# Neural-network predictions for possibly hypothetical materials (not first-principles results)

Formula & Symmetry & Theory & Result \\
\hline
SmTi2Ir2 & P4/mmm & ML-DFT-r2SCAN & plasma frequency 3.39 eV \\
SnGa$_8$Zn$_2$Np$_2$Zr$_2$ & P4/mbm, No. 127 & ML-DFT-r2SCAN & plasma frequency 2.92 eV \\
Hf6RhCu & I4/mmm & ML-DFT-r2SCAN & plasma frequency 3.17 eV \\
Ru$_4$CrNb$_2$Be$_{12}$Ti$_2$ & P4/mmm, No. 123 & ML-DFT-r2SCAN & plasma frequency 2.92 eV \\
Sr-Co-Al compound Sr$_2$CoAl$_8$ & P4/mmm, No. 123 & ML-DFT-r2SCAN & plasma frequency 4.16 eV \\
Sn$_2$Hf$_{10}$Ge$_3$Te$_{10}$ & P6$_3$/mmc, No. 194 & ML-r2SCAN+rVV10 & plasma frequency 2.38 eV \\
Au$_3$Ni$_4$Cu$_6$Sc$_{26}$Zr$_2$ & Pmmm, No. 47 & ML-DFT-r2SCAN & plasma frequency 1.62 eV \\
Hf-Co-Ni-Pt compound Hf$_8$Co$_3$NiPt$_{36}$ & P4/mmm, No. 123 & ML-DFT-r2SCAN & plasma frequency 2.95 eV \\
magnesium tin bismuth sulfide (Mg$_{14}$SnBi$_2$S$_8$) & P$\bar{3}$m1, No. 164 & ML-DFT-r2SCAN & plasma frequency 2.10 eV \\
Ta-Ru-Au compound Ta$_2$RuAu & P4/mmm, No. 123 & ML-DFT-r2SCAN & plasma frequency 5.92 eV \\
niobium rhodium boride (NbRhB$_2$) & Pnma, No. 62 & ML-DFT-r2SCAN & plasma frequency 2.83 eV \\
Ga-Cu-Hf compound Ga$_3$Cu$_2$Hf$_2$ & C2/m, No. 12 & ML-DFT-r2SCAN & plasma frequency 3.94 eV \\
Sn$_2$Ga$_3$In$_3$PrBa & Imm2, No. 44 & ML-DFT-r2SCAN & plasma frequency 4.17 eV \\
Mn-Ni-Pt compound MnNi$_2$Pt & P4/mmm, No. 123 & ML-DFT-r2SCAN & plasma frequency 5.85 eV \\
magnesium platinum silicide (Mg$_2$Pt$_3$Si$_5$) & Cmc2$_1$, No. 36 & ML-DFT-r2SCAN & plasma frequency 3.32 eV \\
TiB$_2$Pt & P4/mmm, No. 123 & ML-DFT-r2SCAN & plasma frequency 4.87 eV \\
ScZr$_7$Mg$_2$YN$_8$ & Pm, No. 6 & ML-DFT-r2SCAN & plasma frequency 2.96 eV \\
strontium rhodium cobalt phosphide (SrRhCoP$_2$) & I$\bar{4}$m2, No. 119 & ML-DFT-r2SCAN & plasma frequency 3.81 eV \\
lithium calcium copper silicide (LiCaCuSi) & Pmmn, No. 59 & ML-DFT-r2SCAN & plasma frequency 1.93 eV \\
La-Y-Ir-Rh compound La$_8$Y$_{10}$IrRh & P4/mmm, No. 123 & ML-DFT-r2SCAN & plasma frequency 2.39 eV \\
Ti-Ni compound Ti$_7$Ni$_3$ & P4/mmm, No. 123 & ML-DFT-r2SCAN & plasma frequency 2.74 eV \\
bismuth niobium sulfide (BiNb$_3$S$_8$) & Pmma, No. 51 & ML-r2SCAN, from the Fermi surface & mean plasma frequency 1.99 eV \\
lanthanum cobalt arsenide (LaCo$_2$As$_3$) & P2$_1$, No. 4 & ML-r2SCAN+rVV10 & plasma frequency 2.28 eV \\
holmium iridium arsenide (HoIr$_2$As$_2$) & I4/mmm, No. 139 & ML-DFT-r2SCAN & plasma frequency 3.91 eV \\